All results below come from a machine-learned surrogate that estimates what the named method would give; none is a calculation or measurement. Some random noise has been added.

According to surrogate HSE06, the capture energy (drop in energy on adding one neutral interstitial to the neutral cluster) for a single Ti interstitial attached to a single Zn3V defect in Si equals 2.01 eV.
The entry for a single Mn interstitial where Sc2Pt (relaxed from COD 2106085) meets Si(110) (remark: an idealized interface) records the surrogate r2SCAN interface segregation energy (lowest-energy interface site minus semiconductor bulk site) as -1.8 eV.
If you need the trap binding energy (last interstitial only, all species neutral, positive if trapped) for interstitial Pt trapped by a complex of one vacancy and three B on adjoining lattice sites in Si (Fd-3m), surrogate HSE06 gives about 4.42 eV.
What does surrogate r2SCAN give for the interface segregation energy (referenced to the dopant inside the semiconductor, negative if the best interface site attracts it) of a substitutional P atom sitting between the ZrSi (FeB type) film and the Ge(110) surface (remark: an idealized interface)? about -1.4 eV.
Evaluating the pair binding energy for Ga on a host lattice site paired with a substitutional Br atom at nearest-neighbour distance in germanium (remark: all defects neutral) with surrogate HSE06 gives 1.30 eV.
Within the surrogate HSE06 approximation, the neutral-state binding energy for the Br_Si substitutional defect paired with Au at an interstitial site at nearest-neighbour distance in SiGe takes the value 2.6 eV.
The surrogate HSE06 value of the binding energy for the Au_i defect directly beside the Zr interstitial in bulk 2H-WS2 (remark: all defects neutral) is 0.72 eV.
The surrogate r2SCAN minimum segregation energy (interface minus semiconductor interior, at the most favourable site) for the Zr interstitial at the interface that Ge(001) forms with GdSi (FeB type) (remark: an idealized interface) is -4.0 eV.
The best-site segregation energy (interface minus semiconductor interior) that surrogate r2SCAN assigns to P on the Si sublattice placed at the Co-on-SiGe(110) interface (remark: an idealized interface) is -1.26 eV.
Surrogate r2SCAN puts the film-substrate work of separation (including relaxation, with the impurity remaining on the surface where it is more stable) for a film of Al(111) on Hf-ended aluminium diboride-type HfB2(0001) with 3.4e14 atoms/cm² of F at the interface (remark: not checked against measurements) at about 1.74 J/m².
We consider CoAl(110) bonded to TaN(10-10) (tungsten carbide structure) with O impurities at 2.6e14 cm⁻² in between (remark: not checked against measurements), for which the surrogate r2SCAN relaxed film-substrate work of separation is 1.0 J/m2.
Evaluating the binding energy for As substituting for O directly beside Sr at a site normally held by Ti in TiO2 (I41/amd) (remark: all defects neutral) with surrogate HSE06 gives 2.30 eV.
